## LaIn(PO4)2 [P-3]
ML-DFT (r2SCAN) results
remark: without LO-TO splitting
maximum zone-center phonon frequency (no LO-TO splitting): 1154 cm-1

## Zr3Ir2Au3Cd [Cm]
ML-DFT (r2SCAN) results
remark: without LO-TO splitting
maximum zone-center phonon frequency (no LO-TO splitting): 204 cm-1

## FeOs3 [Pm-3m, cubic]
ML-DFT (r2SCAN) results
remark: without LO-TO splitting
maximum zone-center phonon frequency (no LO-TO splitting): 219 cm-1

## Bi2SeS2 [I41md, tetragonal]
ML-r2SCAN+rVV10 results
remark: without LO-TO splitting
maximum zone-center phonon frequency (no LO-TO splitting): 267 cm-1

## NaScSiO4 [P1]
ML-DFT (r2SCAN) results
remark: without LO-TO splitting
maximum zone-center phonon frequency (no LO-TO splitting): 1009 cm-1

## GaNbO4 [C2/m]
ML-DFT (r2SCAN) results
remark: without LO-TO splitting
maximum zone-center phonon frequency (no LO-TO splitting): 929 cm-1

## MgZnTa2Nb2O12 [Cm, monoclinic]
ML-DFT (r2SCAN) results
remark: without LO-TO splitting
maximum zone-center phonon frequency (no LO-TO splitting): 907 cm-1

## In2W2N3 [R3m, rhombohedral]
ML-DFT (r2SCAN) results
remark: without LO-TO splitting
maximum zone-center phonon frequency (no LO-TO splitting): 722 cm-1

## Ba3ZnGe2O8 [P-3m1, trigonal]
ML-r2SCAN+rVV10 results
remark: without LO-TO splitting
maximum zone-center phonon frequency (no LO-TO splitting): 827 cm-1

## Li2CoSe2 [Ibam, orthorhombic]
ML-DFT (r2SCAN) results
remark: without LO-TO splitting
maximum zone-center phonon frequency (no LO-TO splitting): 338 cm-1

## BiZnAl3O7 [Aem2]
ML-r2SCAN+U results
remark: without LO-TO splitting
maximum zone-center phonon frequency (no LO-TO splitting): 909 cm-1

## Ag3VO4 (silver orthovanadate) [Pmn21, orthorhombic]
ML-r2SCANh results
remark: without LO-TO splitting
maximum zone-center phonon frequency (no LO-TO splitting): 834 cm-1

## GeP (germanium monophosphide) [Pbca, orthorhombic]
ML-r2SCAN+rVV10 results
remark: without LO-TO splitting
maximum zone-center phonon frequency (no LO-TO splitting): 390 cm-1

## Be2FeGaO5 [Pnma, orthorhombic]
ML-r2SCAN+U results
remark: without LO-TO splitting
maximum zone-center phonon frequency (no LO-TO splitting): 927 cm-1

## SbCu2F6 [C2/m, monoclinic]
ML-DFT (r2SCAN) results
remark: without LO-TO splitting
maximum zone-center phonon frequency (no LO-TO splitting): 471 cm-1

## Na2Cu2Ge4O11 [P-1, triclinic]
ML-DFT (r2SCAN) results
remark: without LO-TO splitting
maximum zone-center phonon frequency (no LO-TO splitting): 888 cm-1